ML-r2SCAN+rVV10 gives monolayer HfSe2 on Au(100) an unrelaxed work of separation W_sep of 0.66 J/m^2. ML-r2SCANh gives Ba3Nb2O5N2 in #36 a total (electronic + ionic) dielectric constant of 39.2. ML-HSE06 predicts that MgSrAl3BO8 in #31 has an estimated band gap of 6.15 eV. ML-HSE06 gives interstitial O in AlSb7(PO4)8 in Cm (remark: further charges may be stable) a (+1/0) defect level above the top of the valence band of 0.99 eV. ML-DD-RSH-CAM predicts that a missing nitrogen atom in BaSi7N10 in #9 (remark: further charges may be stable) has a (0/-1) defect level above the top of the valence band of 4.31 eV. ML-r2SCAN predicts that the (110) surface of Ti5Nb3B2Mo3Pt2 in Amm2 has a work function φ of 3.95 eV. ML-r2SCAN+rVV10 with HSE06 band edges gives Cl vacancy in HfNCl in Ibam (remark: further charges may be stable) a (+1/0) defect level above the top of the valence band of 3.04 eV. ML-r2SCAN predicts that LuBeB2HO6 in #34 has a CBM effective mass of 0.65 m₀. ML-r2SCAN with hybrid band edges predicts that a-Zn0.9Ta0.1O1.15 on top of 4H-SiC (remark: a learned potential made the glass; this method failed a lab check) has a conduction band offset (Zn0.9Ta0.1O1.15 minus 4H-SiC) of -1.51 eV. ML-HSE06+SOC gives ZnCdSe (Zn content 25%)/InAs on a (001) InP substrate (remark: this method failed a lab check) a CBO (InAs relative to Zn0.25Cd0.75Se) of -0.29 eV. ML-r2SCAN predicts that the (010) face of SrZr3Al2 in #65 has a surface energy γ of 0.78 J/m^2. an ML model of a dielectric-dependent hybrid+SOC predicts that β-(Al0.75Ga0.25)2O3/β-AlIn0.25Ga0.75O3 on a (001) β-AlIn0.25Ga0.75O3 substrate (remark: this method failed a lab check) has a CBO (β-AlIn0.25Ga0.75O3 relative to β-Al1.5Ga0.5O3) of -0.77 eV.